All results below come from a machine-learned surrogate that estimates what the named method would give; none is a calculation or measurement. Some random noise has been added.

Surrogate r2SCAN puts the dopant segregation energy (positive if the dopant prefers the semiconductor interior to every interface site) for B occupying one Si site at the interface of Si(001) with an overlayer of YIr (remark: an idealized interface) at -1.0 eV.
Surrogate r2SCAN predicts the best-site segregation energy (interface minus semiconductor interior) for S at a site normally held by Ge located at the Ge(110)/Hf3Ge2 boundary (remark: an idealized interface) to be -3.4 eV.
The interface segregation energy (referenced to the dopant inside the semiconductor, negative if the best interface site attracts it) for the RhO2/SiGe(001) interface with Na at an interstitial site (remark: an idealized interface), according to surrogate r2SCAN, is about -3.8 eV.
Turning to the Zr interstitial at the interface of LaIr5 on Si(111) (remark: an idealized interface), the surrogate r2SCAN dopant segregation energy amounts to -1.9 eV.
The surrogate r2SCAN energy of segregation (dopant at the optimal interface site minus dopant in the semiconductor) for the H_i defect at the plane of contact between BaGe and Si(111) (remark: an idealized interface) is -1.47 eV.
For the segregation energy (energy change on moving the dopant from inside the semiconductor to its most stable interface site) for a single Na interstitial at the boundary between Si(110) and a film of Au (remark: an idealized interface), the surrogate r2SCAN value is about -2.18 eV.
The surrogate r2SCAN functional places the dopant segregation energy for W at an interstitial site at the interface of Si(001) with an overlayer of Pd (fcc) (remark: an idealized interface) at about -1.85 eV.
